Output of a DFT surrogate for possibly hypothetical materials

HoTe (Fm-3m), (110) surface
functional: ML-DFT-r2SCAN
surface energy σ: 0.56 J/m2